Compound	Symmetry	Case	Theory	Remark	Result
KPS2	C2/c	(101) surface, from the bulk band edges	ML-r2SCAN+rVV10	-	IP 4.98 eV
In0.6875Ga0.3125As/In0.125Ga0.875As heterojunction, coherently strained to (001)-oriented InP	-	-	ML-HSE06 with spin–orbit coupling	this method failed a lab check	E_c(In0.125Ga0.875As) - E_c(In0.6875Ga0.3125As) 0.22 eV
La4Ir2Ge	I-42d, No. 122	-	ML-DFT (r2SCAN)	-	estimated band gap E_g 0.00 eV
NaSrCe4As2S6	P4mm, No. 99	-	ML-hybrid DFT (HSE06)	-	estimated band gap E_g 0.00 eV
SrY2F8	C2/m, No. 12	-	ML-r2SCAN+rVV10	-	shear modulus G 40.0 GPa
a-Fe0.87Nb0.02P0.11	-	-	ML-DFT (r2SCAN)	a learned potential made the glass	formation energy E_f -0.01 eV atom⁻¹
Al7Zn7Fe8W8	P4/nmm, No. 129	-	ML-DFT (r2SCAN)	-	shear modulus G 82 GPa
Mg2MnTaO6	R-3, No. 148	-	ML-hybrid DFT (HSE06)	-	estimated band gap E_g 2.36 eV